# Output of a DFT surrogate for known or invented materials (not calculations)

formula; symmetry; system; functional; remark; ionization energy [eV]
monoclinic dysprosium titanate; C2/m; (010) slab, from the bulk band edges; ML-HSE06; 4f levels left out; 6.70
Rb10Ba2Sr3O10; P2; (110) surface, from the bulk band edges; ML-HSE06; -; 2.52